# Output of a DFT surrogate for known or invented materials

Os(0001)/HfS₂ monolayer contact | ML-r2SCAN+rVV10 with HSE06 band edges (remark: this method failed a lab check) | electron barrier: 0.44 eV
Sn₃Zn₃ThP₂O₁₆ [No. 29] | ML-r2SCAN | mean lattice thermal conductivity with one isotope of each element at 300 K by the Boltzmann equation in r2SCAN: 2.46 W/(m K)
interface between Bi(0001) and SnO₂(101) | ML-r2SCAN+rVV10 with HSE06 band edges | electron barrier: -0.22 eV
Sc₄Pb₃O₁₂ [No. 46], (011) face, from the bulk band edges | ML-r2SCAN | ionization energy: 6.70 eV
Pd2As on AlN(0001) | ML-r2SCAN | interface energy: 1.96 J/m²
a-Hf₀.₈Mg₀.₂O₁.₅₄N₀.₁₇/WS₂ monolayer interface | ML-r2SCAN with hybrid band edges (remark: a learned potential made the glass; this method failed a lab check) | electron barrier: 2.17 eV
Lu₂GeO₅ [No. 14] | ML-HSE06 with spin-orbit coupling where it matters, over all directions | mean electron effective mass: 0.44 m_e
monoclinic ScAl₃N₄(010) [wurtzite (11-20)] on a cubic BAs(110) substrate | ML-r2SCAN+rVV10 with HSE06 band edges | valence offset (film less substrate): -2.74 eV